Estimated by a model fitted to DFT

When vacancy-assisted Ca on Si sites (with V_Si) carrying total charge -2 in 4H-SiC is calculated with ML-r2SCAN, the migration barrier is 3.97 eV. When Mo migration by the interstitial mechanism in TiO2 in P42/mnm (rutile, charge +2) is calculated with ML-estimated HSE06, the activation energy for migration is 1.88 eV. We ran surrogate r2SCAN on Au migration by the interstitial mechanism in ZrO2 in P42/nmc (tetragonal, charge +1) and found that its hopping barrier for long-range diffusion is 1.5 eV.